Rough figures, taken from calculations and perturbed at random

approximate HSE06 gives the O_i defect next to Ti occupying one Hf site in monoclinic HfO2 an equilibrium binding energy at mid-gap of 0.12 eV.